Learned estimates of DFT results for real and hypothetical materials (not first-principles results).

Cs9 K3 La1 Sb8 Y3 [R32, no. 155], (10-11) slab, from the bulk band edges; ML-DFT-r2SCAN; ionisation energy: 2.59 eV